# Learned estimates of DFT results for known or invented materials (not calculations)

When the (001) surface of CuMgSi2O6 (C2/c) (from the bulk band edges) is calculated with ML-DFT-HSE06, the ionization potential is 8.07 eV. We ran ML-DFT-r2SCAN on the (110) surface plane of copper pyrovanadate (Cu2V2O7) (Fdd2, No. 43) (from the bulk band edges) and found that its ionization potential is 7.63 eV. When a Li5VO4(100) slab (P-1, No. 2) (from the bulk band edges) is calculated with ML-DFT-HSE06, the ionization potential is 3.53 eV. We ran ML-DFT-HSE06 on a Ba6PtSb2O12F2(10-10) slab (P-3m1, No. 164) (from the bulk band edges) and found that its ionization potential is 4.55 eV. When the (112) surface of BeSiN2 (P-42c) (from the bulk band edges) is calculated with ML-DFT-r2SCAN, the ionization potential is 7.19 eV. When the (31-2) surface of CoPO4·H2O (C2/c) (from the bulk band edges) is calculated with ML-r2SCAN+U, the ionization potential is 8.00 eV. When a Sr7CaSe14O2(10-17) slab (R3m, No. 160) (from the bulk band edges) is calculated with ML-DFT-HSE06, the ionization potential is 5.20 eV. We ran ML-DFT-r2SCAN on the (010) surface plane of calcium iodate (Ca(IO3)2) (P2_1/c, No. 14) (from the bulk band edges) and found that its ionization potential is 7.70 eV. When a Na3DyTc7Cl34(103) slab (I-4, No. 82) (from the bulk band edges) is calculated with ML-r2SCAN+rVV10 (remark: 4f levels left out), the ionization potential is 7.20 eV. We ran ML-DFT-HSE06 on a Ca3Te2S(010) slab (C2/c, No. 15) (from the bulk band edges) and found that its ionization potential is 4.87 eV. When a NaTaWN4(101) slab (C222_1, No. 20) (from the bulk band edges) is calculated with ML-DFT-HSE06, the ionization potential is 6.16 eV. When the (221) surface of NiAu2ZrO4 (C2/c) (from the bulk band edges) is calculated with ML-r2SCAN+U, the ionization potential is 5.25 eV.